Every entry in this file is a machine-learned estimate of what the listed functional would return, not a calculated or measured result. Some random noise has been added.

Note on the Na_i defect at the buried interface of V3Pd (relaxed from COD 1523039)-covered Si(111) (remark: an idealized interface): interfacial segregation energy (energy at the preferred interface site, taking the semiconductor interior as zero) with surrogate r2SCAN is -1.2 eV.
In this work, the segregation energy (best interface site versus semiconductor bulk, negative values favour pile-up) for S at an interstitial site where NbSi2 meets SiGe(110) (remark: an idealized interface) at the surrogate r2SCAN level is -2.70 eV.
For the binding energy of the 1NN complex of Bi at a site normally held by As with the S_As substitutional defect in AlAs (remark: all defects neutral), surrogate HSE06 yields 0.3 eV.
Property: work of separation (relaxed, with the impurity staying on whichever surface gives the lower energy); system: the Ir(111)/ruthenium diboride-type RuB2(110) interface after the addition of 6.1e14 atoms/cm² of B (remark: not checked against measurements); surrogate r2SCAN value: 3.3 J/m2.
System: Ir(111) deposited over H at a coverage of 0.56 ML on YF3(111) (β-YF3 structure) (remark: not checked against measurements); functional: surrogate r2SCAN; relaxed interfacial work of separation: 0.1 J/m².
